These calculated values have been blurred a little, so none is exact

Compound, Symmetry, Case, Functional, Remark, Result
beta-Ga2O3, C2/m, substitutional chlorine on the oxygen sublattice next to chlorine replacing an oxygen atom, approximate HSE06, -, binding energy (positive if they attract) (Fermi level at the host's own trapped hole's level) -0.23 eV
monoclinic HfO2, P21/c, nearest-neighbour configuration of the W-on-Hf substitution and substitutional C on the O site, approximate HSE06, some electrons of C_O–W_Hf(-4) may be the host's own; C_O–W_Hf can rearrange into a lower defect, energy of the -3/-4 transition above the valence band top 5.85 eV
2H-WSe2, -, O substituting for Se next to a Ta_W substitution, approximate HSE06, -, complex binding energy with E_F at the valence band's top 0.68 eV
α-Al2O3, R-3c, Ca substituting for Al adjacent to an interstitial Cu atom, approximate HSE06, -, complex binding energy for total charge +2 1.05 eV
4H-SiC, P63mc, nearest-neighbor pair of a H interstitial and Sc substituting for Si, approximate HSE06, at or just beyond a band edge in HSE06, +1/0 charge-state transition energy above the VBM -0.21 eV
α-quartz SiO2, -, complex of As on the Si site and C substituting for O, approximate HSE06, As_Si–C_O(-3) has rearranged away from the named sites; the host may rearrange around As_Si–C_O(-3); As_Si–C_O(-3) may not be converged; As_Si–C_O can rearrange into a lower defect, transition level above valence band (-1/-3) 6.96 eV
monoclinic ZrO2, -, interstitial F atom immediately neighbouring the Cl-on-O substitution, approximate HSE06, the host may rearrange around F_i(0); F_i can rearrange into a lower defect, charge-neutral pair binding energy 4.71 eV
Si-I, -, single Pt atom replacing Si paired with the Ga_Si substitutional defect at nearest-neighbour distance, approximate HSE06, -, energy released by the reaction Ga_Si(-1) + Pt_Si(+2) → Ga_Si–Pt_Si(+1) 1.14 eV
"Hf0.5Zr0.5O2 in hafnia's polar orthorhombic form, with Hf and Zr in alternate (001) planes", -, silicon on the hafnium site, approximate HSE06, -, +1/0 level below the conduction band minimum 4.5 eV
Cu2O, Pn-3m, substitutional N on the O sublattice, approximate HSE06, -, CBM-referenced depth of ε(+1/0) 2.25 eV
wurtzite AlN, P63mc, Ti at a site normally held by Al in the first coordination shell of Be on the Al sublattice, approximate HSE06, -, "+1/0 level, VBM-referenced 0.2 eV"
wurtzite GaN, P63mc, Al on Ga's site next to interstitial N, approximate HSE06, -, transition level above valence band (+1/0) 2.22 eV